{"compound": "zirconium palladium gallium silicide (Zr2Pd4GaSi)", "space_group": "Amm2", "method": "ML-DFT-r2SCAN", "interband ε2 (1 eV)": 24}
{"compound": "BaAg2Zn4", "space_group": "I4/mmm", "method": "ML-DFT-r2SCAN", "interband ε2 (1 eV)": 33}